A fitted model's guesses for real and hypothetical materials:

compound & space group & functional & remark & result \\
\hline
RbIrAs & P4/nmm & ML-r2SCAN & without LO-TO splitting & maximum zone-center phonon frequency (no LO-TO splitting) 260 cm⁻¹ \\
CuO$_6$Os$_2$ & Immm, No. 71 & ML-r²SCAN+U & - & estimated band gap 0.00 eV \\